Estimates for ideal, clean interfaces

{"formula": "tetragonal BaNb7O9 (001)/cubic Ca4Al6O13 (100) stack", "xc": "surrogate r2SCAN+rVV10", "remark": "this method failed a lab check: work of separation", "work of separation [J/m²]": 1.83}
{"formula": "orthorhombic Zr3AlN (021)/tetragonal Pt2Si (101) stack", "xc": "surrogate r2SCAN+rVV10", "work of separation [J/m²]": 3.94}
{"formula": "tetragonal ZrAl3 (001)/monoclinic Ni3Sn4 (100) stack", "xc": "surrogate r2SCAN+rVV10", "work of separation [J/m²]": 3.2}
{"formula": "orthorhombic TiGe2 (111)/orthorhombic NiSb2 (110) stack", "xc": "surrogate r2SCAN+rVV10", "work of separation [J/m²]": 1.97}
{"formula": "cubic ZrRu (110)/rhombohedral PdCoO2 (01-15) stack", "xc": "surrogate r2SCAN+rVV10", "work of separation [J/m²]": 3.86}
{"formula": "I4/mcm Ta2B(001) on P63/mmc Zr2InN(0001)", "xc": "surrogate r2SCAN+rVV10", "work of separation [J/m²]": 4.63}
{"formula": "C2/c GdNbO4(010) on P21/c TaON(111)", "xc": "surrogate r2SCAN+rVV10", "work of separation [J/m²]": 1.08}
{"formula": "I41/amd NbBO4(100) on P-3m1 HfS2(0001)", "xc": "surrogate r2SCAN+rVV10", "work of separation [J/m²]": 0.27}
{"formula": "P42/mnm V8N(100) on P4/mmm BaNb4O6(001)", "xc": "surrogate r2SCAN+rVV10", "work of separation [J/m²]": 2.69}
{"formula": "tetragonal NbAs (103)/cubic ScAl3 (110) stack", "xc": "surrogate r2SCAN+rVV10", "work of separation [J/m²]": 2.19}
{"formula": "tetragonal Pd4S (100)/monoclinic GdTaO4 (001) stack", "xc": "surrogate r2SCAN+rVV10", "remark": "this method failed a lab check: work of separation", "work of separation [J/m²]": 1.3}
{"formula": "cubic Li (110)/rhombohedral Zr3O (10-11) stack", "xc": "surrogate r2SCAN+rVV10", "work of separation [J/m²]": 1.72}
{"formula": "tetragonal Cu2CdGeTe4 (001)/orthorhombic In4Se3 (010) stack", "xc": "surrogate r2SCAN+rVV10", "work of separation [J/m²]": 0.28}
{"formula": "cubic RuAl (111)/trigonal CaZn2As2 (0001) stack", "xc": "surrogate r2SCAN+rVV10", "remark": "this method failed a lab check: work of separation", "work of separation [J/m²]": 3.47}
{"formula": "Ti (0001) deposited on PbF2 (110)", "xc": "surrogate r2SCAN+rVV10", "remark": "this method failed a lab check: a work of adhesion's change between two substrates", "work of separation [J/m²]": 2.84}
{"formula": "hexagonal Zr (10-10)/tetragonal CoPt (001) stack", "xc": "surrogate r2SCAN+rVV10", "work of separation [J/m²]": 5.11}
{"formula": "tetragonal Mo3B2 (110)/cubic GaSb (110) stack", "xc": "surrogate r2SCAN+rVV10", "remark": "this method failed a lab check: work of separation", "work of separation [J/m²]": 2.69}
{"formula": "orthorhombic Sr2Ge (001)/hexagonal ZnO (10-10) stack", "xc": "surrogate r2SCAN+rVV10", "work of separation [J/m²]": 1.53}
{"formula": "cubic NbFeSb (100)/tetragonal AgGaS2 (101) stack", "xc": "surrogate r2SCAN+rVV10", "work of separation [J/m²]": 1.85}
{"formula": "Mg (0001) deposited on WC-terminated W2C (110)", "xc": "surrogate r2SCAN+rVV10", "remark": "this method has passed no lab check, and failed one on pairs that react", "work of separation [J/m²]": 2.83}
{"formula": "tetragonal Ta2Ni (110)/cubic InTe (111) stack", "xc": "surrogate r2SCAN+rVV10", "work of separation [J/m²]": 2.75}
{"formula": "cubic SrHg (100)/monoclinic ZrMo2O8 (001) stack", "xc": "surrogate r2SCAN+rVV10", "remark": "this method failed a lab check: work of separation", "work of separation [J/m²]": 2.53}
{"formula": "hexagonal Nb5N6 (0001)/cubic YNi2 (111) stack", "xc": "surrogate r2SCAN+rVV10", "work of separation [J/m²]": 4.53}
{"formula": "W (110) [Im-3m]/rhombohedral ZnTiO3 (10-14) stack", "xc": "surrogate r2SCAN+rVV10", "remark": "this method failed a lab check: work of separation", "work of separation [J/m²]": 2.15}